ML estimates for known or invented materials (not calculations).

| Formula | Method | Remark | Separation work [J m-2] |
|---|---|---|---|
| Cmc21 Ag2GeS3(100) on P-3m1 BaMg2Sb2(0001) | ML-r²SCAN+rVV10 | this method failed a lab check | 0.65 |
| rhombohedral YOF(0001) with an antifluorite Li2O(111) overlayer | ML-r²SCAN+rVV10 | this method failed a lab check | 0.34 |
| cubic RbF(100) with a cubic Mo3Ga(111) overlayer | ML-r²SCAN+rVV10 | this method failed a lab check | 0.85 |
| F-43m HoNiSb(100) on Fm-3m PbPo(100) | ML-r²SCAN+rVV10 | this method failed a lab check | 1.45 |
| tetragonal Ca2ZnN2(001) with a L10 MnPt(001) overlayer | ML-r²SCAN+rVV10 | this method failed a lab check | 1.73 |
| P21 HfZrO4(001) [ferroelectric hafnia (100)] on P21/c ZrO2(11-1) | ML-r²SCAN+rVV10 | this method failed a lab check | 2.92 |
| cubic Ge(110) with a rhombohedral LaCuO2(01-12) overlayer | ML-r²SCAN+rVV10 | this method failed a lab check | 0.88 |
| tetragonal LaOCl(001) with a tetragonal GeO2(110) overlayer | ML-r²SCAN+rVV10 | this method failed a lab check | 0.38 |
| cubic MgAl2O4(100) with an InSe(0001) (P-6m2) overlayer | ML-r²SCAN+rVV10 | this method failed a lab check | 0.39 |
| stannite Cu2CdSnTe4(101) with a hexagonal ScAl3C3(0001) overlayer, lattice match 3 | ML-r²SCAN+rVV10 | this method failed a lab check | 1.71 |
| C15 YRh2(110) with a hexagonal V2AlC(0001) overlayer | ML-r²SCAN+rVV10 | this method failed a lab check | 4.58 |
| monoclinic ScAl3N4(010) [wurtzite (11-20)] with an orthorhombic Zr2Se(100) overlayer | ML-r²SCAN+rVV10 | this method failed a lab check | 1.57 |